{"formula": "BiIn₂GaS₆", "sg": "P2₁/m, No. 11", "case": "silicon replacing gallium", "xc": "ML-r²SCAN+rVV10 with HSE06 band edges", "remark": "further charges may be stable", "donor level (0/+) above E_v [eV]": 2.60}